Properties predicted by machine learning for possibly hypothetical materials (not simulated directly).

Task: estimate the ML-r2SCAN+rVV10 result for Sc2Ga3Te5P5Se15 in Pbcm, No. 57 (calculated at 300 K).
Answer: frequency at 50% cumulative lattice thermal conductivity 22.9 cm^-1